# Learned estimates of DFT results for real and hypothetical materials

We ran ML-r2SCAN on CrZr3N6 in Cmc21 and found that its electronic permittivity by r2SCAN is 10.
When SbSc3S6 in P21/m, no. 11 is calculated with ML-r2SCAN, the electronic permittivity by r2SCAN is 9.
When CaNiGe3O8 in P1, no. 1 is calculated with ML-HSE06, the electronic permittivity is 3.2.
We ran ML-HSE06 on Na3BAs2 in C2/c, no. 15 and found that its electronic permittivity is 5.3.
When PtBi6Ga2O8 in P1, no. 1 is calculated with ML-HSE06, the electronic permittivity is 7.9.
We ran ML-r2SCAN on K2FeSeSO6 in Pca21, no. 29 and found that its electronic permittivity by r2SCAN is 2.8.
We ran ML-HSE06 on CuSi2B2O8 in Pnma, no. 62 and found that its electronic permittivity is 2.7.
When Li3Ga3SiC4 in R-3m, no. 166 is calculated with ML-r2SCAN, the electronic permittivity by r2SCAN is 7.7.